Learned estimates of DFT results for real and hypothetical materials (not calculations):

amorphous As17Ga15Se68
functional: ML-r²SCAN+D3
remark: a learned potential made the glass
predicted band gap Eg excluding band-tail states: 1.46 eV

interface of In0.1875Al0.125Ga0.6875As with ZnS1−xTex (x = 0.5625) on In0.625Al0.375As(001)
functional: ML-HSE06 with spin–orbit coupling
remark: this method failed a lab check
Ev(In0.1875Al0.125Ga0.6875As) - Ev(ZnS0.4375Te0.5625): 0.40 eV

Ga5As3S3 (Pmm2), Fe on Ga's site
functional: ML-r²SCAN with HSE06 band edges
remark: further charges may be stable
E(0/−1) - E_VBM: 0.83 eV

interface of Si1−xGex (x = 0.65625) with zinc on Si0.15625Ge0.84375(001)
functional: ML-HSE06 with spin–orbit coupling
remark: this method failed a lab check
Ev(Si0.34375Ge0.65625) - Ev(Zn): 0.56 eV

beta-Mn-type Pd3Ag2S, neutral Ag vacancy defect (Vac_Ag), Ag-rich regime
functional: ML-DFT (r2SCAN)
formation enthalpy: 0.57 eV

Li2AlSbN2O9 (P4_332)
functional: ML-DFT (r2SCAN)
valence-band hole effective mass: 13.7 m₀

indium monoselenide (0001) [P-6m2]/cubic strontium fluoride (110) heterojunction
functional: ML-r²SCAN+rVV10 with HSE06 band edges
Ev(InSe) - Ev(SrF2): 3.10 eV

interface of AlAs1−xSbx (x = 0.4375) with In0.375Al0.625As0.5P0.5 on GaAs(001)
functional: ML-HSE06 with spin–orbit coupling
remark: this method failed a lab check
Ec(In0.375Al0.625As0.5P0.5) - Ec(AlAs0.5625Sb0.4375): 0.10 eV